formula & symmetry & case & theory & result \\
\hline
LaPt2Al2 & P4/nmm, #129 & - & ML-r²SCAN & minimum principal-axis bare plasma energy ħω_p,min 2.59 eV \\
BeGa2Se2S2 & P1 & - & ML-r²SCAN & highest polar LO phonon frequency 559 cm^-1 \\
Ag2ZrTeO6 & R-3, #148 & - & ML-r²SCAN & cohesive energy 4.70 eV atom⁻¹ \\
Ag2NiGaF7 & Imma & at 300 K & ML-r²SCAN+U & percentage of the inverse lifetime of heat-carrying phonons due to four-phonon collisions 22.6 \\
Na3HgAsC2 & P6_3/mmc, #194 & - & ML-r²SCAN+rVV10 & predicted band gap with SOC 0.50 eV \\
Sr3Si2O7 & I4/mmm & - & ML-r²SCAN+U and PBEsol+U & highest polar LO phonon frequency 793 cm^-1 \\
Hf5MnFe9N7 & I-4m2, #119 & - & ML-r²SCAN & ρλ product along the best axis 20.6 ×10⁻¹⁶ Ω m² \\
GdSc2N3 & P-3m1, #164 & - & ML-r²SCAN shifted to the HSE06 gap & long-wavelength birefringence 0.028 \\